Properties predicted by machine learning for known or invented materials (not simulated directly).

Hf₂₅Zr₆CoC₃₂ (space group Pm3̄m) by ML-PBEsol => ΔEf -0.89 eV atom⁻¹
TiRu₆Ir₅ (space group Cmmm) by ML-r2SCAN => ΔEf -0.18 eV atom⁻¹
K3Nb3Si2O13 (space group P-62c) by ML-r2SCAN => ΔEf -2.85 eV atom⁻¹
MnScTiO₅ (space group P2₁/m) by ML-r2SCAN+U => ΔEf -3.08 eV atom⁻¹
Ca6ThO8 (space group Cmmm) by ML-HSE06 => ΔEf -3.12 eV atom⁻¹
BaLa3 (space group P4/mmm) by ML-r2SCAN => ΔEf 0.05 eV atom⁻¹
GdTi₂O₅ (space group P4/mmm) by ML-r2SCAN+U+rVV10 => ΔEf -3.41 eV atom⁻¹
Ca₃Ga₂Ti₂SiO₁₂ (space group I4₁/acd) by ML-r2SCAN => ΔEf -3.09 eV atom⁻¹